SiO₂ (space group Pnma, orthorhombic), hydrogen interstitial defect; ML-HSE06 (remark: further charges may be stable); transition level above valence band (+1/0) 5.12 eV
junction between Zn₀.₁₈₇₅Mg₀.₈₁₂₅S₀.₅₆₂₅Se₀.₄₃₇₅ and Mg₀.₉₃₇₅Zn₀.₀₆₂₅S, pseudomorphic on AlAs₀.₈₇₅Sb₀.₁₂₅(001); ML-HSE06 + SOC (remark: this method failed a lab check); hole barrier from the first layer into the second 0.51 eV